# Surrogate-model predictions for possibly hypothetical materials

Formula & Method & Remark & Interfacial work of separation [J m⁻²] \\
\hline
Ni(001) on LaScO3(100) (orthorhombic perovskite structure) & ML-r²SCAN+rVV10 & this method failed a lab check & 1.83 \\